ML-r2SCAN+rVV10 with HSE06 band edges predicts that 1L h-BN in contact with Ag(100) (remark: this method failed a lab check) has an electron barrier of 2.47 eV.
ML-r2SCAN+rVV10 with HSE06 band edges predicts that monolayer BiOCl on Tl(0001) (remark: this method failed a lab check) has an electron barrier of -0.42 eV.
ML-r2SCAN+rVV10 with HSE06 band edges predicts that 1L PtSe2 in contact with AuIn2(111) (remark: this method failed a lab check) has an electron barrier of 0.75 eV.
ML-r2SCAN+rVV10 with HSE06 band edges predicts that 1L arsenene in contact with Hf(0001) (remark: this method failed a lab check) has an electron barrier of 1.07 eV.